formula & symmetry & case & theory & remark & result \\
\hline
Rh2Ge on ZnTe(110) & - & - & ML-r²SCAN & - & specific interface energy γ_i 1.00 J m-2 \\
Y4Pt3Ga & #25 & - & ML-r²SCAN & - & estimated band gap 0.00 eV \\
La0.5Y0.5GaO3/NaSbO3 on NaNbO3(001) & - & - & an ML model of a dielectric-dependent hybrid + spin-orbit coupling & this method failed a lab check & conduction-band offset (NaSbO3 minus La0.5Y0.5GaO3) -3.22 eV \\
TiAl(001)/SrO(100) & - & - & ML-r2SCAN+rVV10 with HSE06 band edges & this method failed a lab check & E_c − E_F at the interface 0.39 eV \\
amorphous Al46Mg42P12 oxynitride with 10% N & - & - & ML-r2SCAN+rVV10 & a learned potential made the glass & Young's modulus E 130 GPa \\
KBa2ReO6 & #225 & evaluated at temperature T = 300 K & ML-r²SCAN & - & κ_L (isotopically pure) 1.63 W/m-K \\
Cu(110) with a Bi2Se3(0001) overlayer, fit 4 & - & - & ML-r2SCAN+rVV10 & this method failed a lab check & work of separation W_sep 1.30 J m-2 \\
glassy Se0.39Te0.33In0.2Si0.08 & - & - & ML-r2SCAN with HSE06's shift & a learned potential made the glass; this method failed a lab check & estimated E_Tauc 1.02 eV \\
rhombohedral Ga2O3(01-12) with a SrRuO3(010) overlayer, fit 2 & - & - & ML-r2SCAN+rVV10 & this method failed a lab check & work of separation W_sep 2.54 J m-2 \\
Ca4Sb2O(001)/AlTaO4(010) stack & - & - & ML-r2SCAN+rVV10 with HSE06 band edges & - & valence-band offset (Ca4Sb2O minus AlTaO4) 4.02 eV \\
Pm-3m CsHgF3(110) on P21/c SrBiO3(010) & - & - & ML-r2SCAN+rVV10 with HSE06 band edges & - & valence-band offset (CsHgF3 minus SrBiO3) -1.48 eV \\
LaSi2 on AlSb(110) & - & - & ML-r²SCAN & - & specific interface energy γ_i 0.07 J m-2 \\